Rough figures, taken from calculations and perturbed at random.

In approximate r²SCAN+rVV10 with HSE06 band edges, the band offset CBM(Mg(OH)2) − CBM(BiClTe) associated with the 2D heterostructure Mg(OH)2/BiClTe is about 3.7 eV.
For reference, the approximate HSE energy of the highest saddle point for an impurity jump for the N–vacancy pair moving on the O sublattice in monoclinic hafnium oxide (P21/c, singly negative) is 3.28 eV.
For the (Na_Cu–Zn_Cu) defect complex in cuprous oxide (Pn-3m), approximate HSE gives the binding energy E_b for neutral pair from neutral constituents (positive if bound) as -0.11 eV.
Going by approximate r²SCAN with HSE06 band edges, the Schottky barrier to the valence band for ZnO(000-1) covered by ZrGe2 (remark: this method failed its lab check) should be about 2.71 eV.
Approximate r²SCAN | Na_i migration in ordered crystalline IGZO (P2/m, singly positive) | upper-bound estimate of the (0 0 1) in-plane migration energy barrier | 0.8 eV
This section concerns the (Mg_Si–Si_N) defect complex in beta-silicon nitride, whose (0/+) level relative to the valence band maximum in approximate HSE is about 3.0 eV.
